Neural-network predictions

triclinic TiZr7O16 [P-1, triclinic]; ML-r2SCAN; total infrared intensity: 30888 km/mol
orthorhombic SiSO4 [Pnma, orthorhombic]; ML-r2SCAN+U and HSE06; total infrared intensity: 4669 km/mol
trigonal ZrSn2O6 [P-31m, trigonal]; ML-r2SCAN; total infrared intensity: 9185 km/mol
monoclinic ZrPbK2S4 [C2/c, monoclinic]; ML-r2SCAN+rVV10 and r2SCAN; total infrared intensity: 4248 km/mol
trigonal MgBa2Te3 [P-3m1, trigonal]; ML-r2SCAN+rVV10 and r2SCAN; total infrared intensity: 1405 km/mol
tetragonal GaInAg2O4 [I-4, tetragonal]; ML-r2SCAN; total infrared intensity: 4042 km/mol
triclinic V2Cd2SrO8 [P1, triclinic]; ML-r2SCAN; total infrared intensity: 9612 km/mol
monoclinic TcTi11Sr2O24 [C2/m, monoclinic]; ML-r2SCAN and HSE06; total infrared intensity: 48618 km/mol
Ho9Lu3Ga4O24 [P-1]; ML-PBEsol+U; total infrared intensity: 27064 km/mol
monoclinic Ca2PtAs2O8 [C2/m, monoclinic]; ML-r2SCAN; total infrared intensity: 7069 km/mol
tetragonal Sn2Y2O5S2 [I4/mmm, tetragonal]; ML-r2SCAN; total infrared intensity: 9114 km/mol
Sn5Se2I6 [C2/m]; ML-r2SCAN+rVV10 and r2SCAN; total infrared intensity: 3865 km/mol